Estimated by a model fitted to DFT

ML-r2SCAN+rVV10 gives the hexagonal K3Sb(0001)/chalcopyrite MgGeP2(100) interface a work of interfacial separation of 0.9 J/m2. ML-r2SCAN+rVV10 predicts that the hexagonal K3As(0001)/hexagonal ZnO(11-20) interface has a work of interfacial separation of 0.75 J/m2. ML-r2SCAN+rVV10 gives I4/mmm In(101) on Fm-3m LaTe(100) a work of interfacial separation of 1.21 J/m2. ML-r2SCAN+rVV10 gives the cubic MgS(100)/orthorhombic PdSe2(001) interface a work of interfacial separation of 0.31 J/m2. ML-r2SCAN+rVV10 predicts that the P-Ti3AlC(111)/cubic AlAs(110) interface (remark: this method failed a lab check: work of separation) has a work of interfacial separation of 2.3 J/m2. ML-r2SCAN+rVV10 predicts that P63/mmc NiSb(10-11) on Fm-3m Al(110) has a work of interfacial separation of 2.56 J/m2. ML-r2SCAN+rVV10 gives the TaN(10-11) (P-6m2)/cubic TiN(100) interface a work of interfacial separation of 2.79 J/m2. ML-r2SCAN+rVV10 predicts that Sr-ended SrHfO3(010) (orthorhombic perovskite type) covered by Cd(0001) (remark: this method failed a lab check: a work of adhesion's change between two substrates) has a work of separation (WoS) of 0.7 J/m2. ML-r2SCAN+rVV10 gives P6/mmm ZrB2(10-11) on Fm-3m Ag(100) a work of interfacial separation of 2.4 J/m2. ML-r2SCAN+rVV10 gives the orthorhombic TiSi(001)/face-centered cubic Rh(111) interface a work of interfacial separation of 4.37 J/m2. ML-r2SCAN+rVV10 gives the rhombohedral B6As(01-12)/hexagonal MoTe2(0001) interface a work of interfacial separation of 0.49 J/m2. ML-r2SCAN+rVV10 gives the rhombohedral Y2C(10-14)/α-SrTa2O6(001) interface (remark: this method failed a lab check: work of separation) a work of interfacial separation of 1.93 J/m2. ML-r2SCAN+rVV10 predicts that the hexagonal TaSi2(0001)/rhombohedral KYS2(0001) interface (remark: this method failed a lab check: work of separation) has a work of interfacial separation of 0.28 J/m2. ML-r2SCAN+rVV10 predicts that the tetragonal FePd(101)/orthorhombic Si2CN4(100) interface (remark: this method failed a lab check: work of separation) has a work of interfacial separation of 1.51 J/m2. ML-r2SCAN+rVV10 gives the A15 W(110)/cubic Cu3Au(110) interface a work of interfacial separation of 4.39 J/m2. ML-r2SCAN+rVV10 gives the orthorhombic CuSe2(010)/polar orthorhombic ZrO2(100) interface (remark: this method failed a lab check: work of separation) a work of interfacial separation of 0.42 J/m2.